Machine-learning estimates for known or invented materials

HfO₂ (Pnma, orthorhombic), vanadium atom occupying a Hf lattice site by ML-r2SCAN with HSE06 band edges (remark: further charges may be stable) -> trap level E_t − E_v (0/-1) 2.2 eV
ScB₂Sn (P4/mmm, tetragonal), neutral Sc monovacancy, scandium chemical potential at its upper limit by ML-r2SCAN -> defect formation energy 2.7 eV
SiGe (Ge fraction 0.25)/SiGe (Ge fraction 0.625) heterojunction, strained to Si (001) by ML-HSE06 + SOC (remark: this method failed a lab check) -> CBO (Si₀.₃₇₅Ge₀.₆₂₅ − Si₀.₇₅Ge₀.₂₅) 0.1 eV
Mg4GeS6 (Cc), Ge migration by the vacancy mechanism, charge: 2, path: the easiest by ML-HSE06 on a learned potential's paths -> migration energy barrier 1.1 eV
Hg₃Cs₂Br₈ (C2/m, monoclinic) by ML-r2SCAN+rVV10 -> m_h 4 mₑ
rock-salt sodium iodide (100) on a tetragonal actinium oxychloride (001) substrate by ML-r2SCAN+rVV10 (remark: this method failed a lab check) -> work of separation W_sep 0.4 J m⁻²
ordered HgSe₀.₅S₀.₅ (P3m1, trigonal), (112̄0) surface plane by ML-r2SCAN+rVV10 -> VBM depth below vacuum 5.5 eV
ZnP₂ (P4₃2₁2, tetragonal), N atom occupying a P lattice site by ML-r2SCAN with HSE06 band edges (remark: further charges may be stable) -> trap level E_t − E_v (0/-1) 1.9 eV
a-In₀.₆Y₀.₄O₀.₉₁N₀.₃₉ in contact with monolayer molybdenum diselenide by ML-r2SCAN with hybrid band edges (remark: a learned potential made the glass; this method failed a lab check) -> conduction-edge offset (barrier for electrons) 0.2 eV
La₄GeTe₃ (Amm2, orthorhombic), (211) surface plane by ML-r2SCAN+rVV10 -> work function 2.9 eV
MoSc₂O₆ (Cmce, orthorhombic) by ML-r2SCAN -> optical permittivity ε_opt 5.3
Zn₂Sr₂NaAs₃ (P6₃/mmc, hexagonal) by ML-r2SCAN -> ε_elec from r2SCAN 9
Li₂CaTe₂ (P3̄m1, trigonal) by ML-HSE06 -> optical permittivity ε_opt 5.2
amorphous Al67Si33 oxynitride with 41% N by ML-r2SCAN with HSE06's shift (remark: a learned potential made the glass; this method failed a lab check) -> predicted band gap energy by the Tauc method 4.9 eV
Ga₂PbO₄ (Ama2, orthorhombic) by ML-r2SCAN -> optical permittivity ε_opt 3.8
UDy₂O₆ (P2/c, monoclinic), (211̄) surface plane by ML-r2SCAN (remark: 4f levels left out) -> VBM depth below vacuum 6.5 eV